The following values are all machine-learning estimates of the named functional's results, rather than calculations or measurements. Some random noise has been added.

If ML-estimated DFT-r2SCAN is used for beryllium on germanium(110) with interstitial S at the interface (remark: an idealized interface), the resulting segregation energy (negative when the best interface site is more stable than a site inside the semiconductor) is -1.64 eV.
With the ML-estimated DFT-r2SCAN functional, the interfacial segregation energy (energy at the preferred interface site, taking the semiconductor interior as zero) for Sb substituting for Si at the interface that silicon(001) forms with lanthanum hexaboride (remark: an idealized interface) works out to -1.5 eV.
ML-estimated DFT-r2SCAN predicts the solute segregation energy (energy with the dopant at its preferred interface site less that with it in the semiconductor) for the Te_Si substitutional defect at the plane of contact between Pd2Ge and silicon(111) (remark: an idealized interface) to be about -1.56 eV.
Modelling In on a host lattice site at the interface of TiNi2Ga (relaxed from COD 1522461) on silicon(111) (remark: an idealized interface) with ML-estimated DFT-r2SCAN, one finds that the segregation energy is about -1.08 eV.
What does ML-estimated DFT-r2SCAN give for the bulk-to-interface segregation energy of Na at an interstitial site at the germanium(111) face beneath a layer of V3Pt (relaxed from COD 1538794) (remark: an idealized interface)? -0.9 eV.
Density functional theory with ML-estimated DFT-r2SCAN puts the bulk-to-interface segregation energy for the zirconium carbide/silicon(110) interface with Te on a host lattice site (remark: an idealized interface) at -1.5 eV.
Evaluating the interfacial dopant segregation energy for an interstitial Fe atom at the buried interface of PtSn2-covered silicon(001) (remark: an idealized interface) with ML-estimated DFT-r2SCAN gives -1.6 eV.
The interfacial segregation energy (energy at the preferred interface site, taking the semiconductor interior as zero) that ML-estimated DFT-r2SCAN assigns to one S atom in an interstitial position at the buried interface of palladium monogermanide-covered germanium(111) (remark: an idealized interface) is -3.44 eV.
ML-estimated DFT-r2SCAN segregation energy per atom (most stable interface position minus a position inside the semiconductor) for substitutional C on the Ge site at the buried interface of yttrium monosilicide-covered germanium(001) (remark: an idealized interface): about -1.8 eV.
[ML-estimated DFT-r2SCAN] The segregation energy (negative when the best interface site is more stable than a site inside the semiconductor) for the O interstitial at the buried interface of amorphous SiN0.52O1.22-covered SiGe(001) (remark: an idealized interface; a learned potential made the glass) is about -1.8 eV.
For a single N atom replacing Si at the SiGe(110) face beneath a layer of niobium (remark: an idealized interface), we find the ML-estimated DFT-r2SCAN segregation energy to be -2.6 eV.
At the ML-estimated DFT-r2SCAN level, the segregation energy for an extra Co atom between lattice sites at the SiGe(001) face beneath a layer of alpha-FeSi2 (remark: an idealized interface) is -2.1 eV.
The table lists the ML-estimated DFT-r2SCAN segregation energy (final minus initial energy as the dopant leaves the semiconductor interior for the best interface site) for the C interstitial at the junction of tungsten disilicide (MoSi2 type) and silicon(001) (remark: an idealized interface) as -2.5 eV.
